Estimates, from a fitted model

Parameter used for AgIn₀.₉Ga₀.₁Te₂ — ML-estimated longitudinal speed of sound: 3.2 mm/μs

Parameter used for Ni₄P₉Ge₃ — ML-estimated longitudinal speed of sound: 6.3 mm/μs